ML-r2SCAN predicts that triclinic Sn3NiMgO8 [#2] has a widest gap in the phonon density of states of 6 cm-1.
ML-r2SCAN predicts that orthorhombic InAg2Mg [#71] has a mean imaginary part of the interband dielectric function from 800 to 2500 nm of 29.